# Properties predicted by machine learning for possibly hypothetical materials (not first-principles results)

* In0.5Al0.25Ga0.25As–In0.1875Al0.8125As0.5625Sb0.4375 heterointerface, strained to InP (110): ML-HSE06+SOC (remark: this method failed a lab check) conduction band discontinuity ΔE_c (positive if higher in In0.1875Al0.8125As0.5625Sb0.4375) 0.7 eV
* In0.1875Al0.125Ga0.6875N–InAlN (In content 12.5%) heterointerface, strained to Mg0.3125Zn0.6875O (10−10): ML-HSE06+SOC (remark: this method failed a lab check) conduction band discontinuity ΔE_c (positive if higher in In0.125Al0.875N) 0.9 eV
* CdSe0.3125Te0.6875/In0.125Al0.875As0.125Sb0.875 on AlP0.125Sb0.875(110): ML-HSE06+SOC (remark: this method failed a lab check) conduction band discontinuity ΔE_c (positive if higher in In0.125Al0.875As0.125Sb0.875) 0.7 eV
* GaAsSb (Sb content 50%)–Hg0.25Zn0.5Cd0.25Se heterointerface, strained to GaAs (001): ML-HSE06+SOC (remark: this method failed a lab check) conduction band discontinuity ΔE_c (positive if higher in Hg0.25Zn0.5Cd0.25Se) -0.7 eV
* Hg0.1875Cd0.8125Se0.125Te0.875/Zn0.1875Mg0.8125Se0.125Te0.875 on CdTe(110): ML-HSE06+SOC (remark: this method failed a lab check) conduction band discontinuity ΔE_c (positive if higher in Zn0.1875Mg0.8125Se0.125Te0.875) 1.0 eV
* InGaAs (In content 81.25%)–InAlP (In content 93.75%) heterointerface, strained to In0.0625Ga0.9375As (001): ML-HSE06+SOC (remark: this method failed a lab check) conduction band discontinuity ΔE_c (positive if higher in In0.9375Al0.0625P) 0.5 eV
* In0.9375Al0.0625As0.6875Sb0.3125–In0.0625Ga0.9375As0.25Sb0.75 heterointerface, strained to InAs (001): ML-HSE06+SOC (remark: this method failed a lab check) conduction band discontinuity ΔE_c (positive if higher in In0.0625Ga0.9375As0.25Sb0.75) 0.4 eV
* In0.1875Ga0.8125As0.6875Sb0.3125–GaAsSb (Sb content 93.75%) heterointerface, strained to Ge (110): ML-HSE06+SOC (remark: this method failed a lab check) conduction band discontinuity ΔE_c (positive if higher in GaAs0.0625Sb0.9375) 0.1 eV
* In0.5Ga0.5As/GaAs on GaAs(001): ML-HSE06+SOC (remark: this method failed a lab check) conduction band discontinuity ΔE_c (positive if higher in GaAs) 0.4 eV
* InGaP (In content 12.5%)–In0.125Al0.875P0.9375Sb0.0625 heterointerface, strained to In0.0625Ga0.9375As (001): ML-HSE06+SOC (remark: this method failed a lab check) conduction band discontinuity ΔE_c (positive if higher in In0.125Al0.875P0.9375Sb0.0625) -0.3 eV
* ZnCdSe (Zn content 18.75%)–GaSb heterointerface, strained to ZnTe (001): ML-HSE06+SOC (remark: this method failed a lab check) conduction band discontinuity ΔE_c (positive if higher in GaSb) 0.6 eV
* Hg0.375Zn0.625S0.625Se0.375–Al0.625Ga0.375As0.8125Sb0.1875 heterointerface, strained to InAs0.0625P0.9375 (001): ML-HSE06+SOC (remark: this method failed a lab check) conduction band discontinuity ΔE_c (positive if higher in Al0.625Ga0.375As0.8125Sb0.1875) 0.9 eV
* SiGe (Ge content 71.875%)–ZnSSe (Se content 75%) heterointerface, strained to Si (110): ML-HSE06+SOC (remark: this method failed a lab check) conduction band discontinuity ΔE_c (positive if higher in ZnS0.25Se0.75) 0.1 eV
* AlGaSb (Al content 62.5%)–In0.3125Al0.375Ga0.3125As heterointerface, strained to AlAs0.25Sb0.75 (001): ML-HSE06+SOC (remark: this method failed a lab check) conduction band discontinuity ΔE_c (positive if higher in In0.3125Al0.375Ga0.3125As) -0.8 eV
* Al0.0625Ga0.9375As0.1875Sb0.8125–AlAsSb (Sb content 43.75%) heterointerface, strained to InP (001): ML-HSE06+SOC (remark: this method failed a lab check) conduction band discontinuity ΔE_c (positive if higher in AlAs0.5625Sb0.4375) 0.0 eV
* Si–In0.375Al0.25Ga0.375As0.25P0.75 heterointerface, strained to Si0.25Ge0.75 (001): ML-HSE06+SOC (remark: this method failed a lab check) conduction band discontinuity ΔE_c (positive if higher in In0.375Al0.25Ga0.375As0.25P0.75) 0.8 eV